Machine-learning estimates, not calculations

formula & functional & work of separation [J m-2] \\
\hline
R$\bar{3}$m CdCN$_{2}$(11$\bar{2}$0)/P4$_{2}$/mnm TiO$_{2}$(110) interface & estimated r2SCAN+rVV10 & 0.55 \\
Pm$\bar{3}$m ScPt(111)/Fm$\bar{3}$m TbAs(100) interface & estimated r2SCAN+rVV10 & 1.85 \\
P42/mnm TaO2(110) on Pm-3m ZrIr3(100) & estimated r2SCAN+rVV10 & 2.47 \\
R$\bar{3}$m GeSb$_{2}$Te$_{4}$(0001)/P2$_{1}$/m HfS$_{3}$(001) interface & estimated r2SCAN+rVV10 & 0.29 \\
R-3m B13C2(01-12) on Fd-3m NdPt2(110) & estimated r2SCAN+rVV10 & 3.67 \\
Fm$\bar{3}$m Li$_{2}$O(111)/P$\bar{3}$m1 ZrSe$_{2}$(0001) interface & estimated r2SCAN+rVV10 & 0.35 \\
Pmmn RuB$_{2}$(001)/Pm$\bar{3}$m TaIr$_{3}$(111) interface & estimated r2SCAN+rVV10 & 4.43 \\
Fd$\bar{3}$m Ge(110)/P2$_{1}$/m TiS$_{3}$(001) interface & estimated r2SCAN+rVV10 & 0.53 \\